Task: estimate the ML-r²SCANh result for Fe<sub>2</sub>S<sub>4</sub>Zn [#121].
Answer: static dielectric constant ε<sub>0</sub> 10.1

Task: estimate the ML-r²SCAN and HSE06 result for AsIrO<sub>12</sub>P<sub>3</sub> [#1].
Answer: static dielectric constant ε<sub>0</sub> 7.9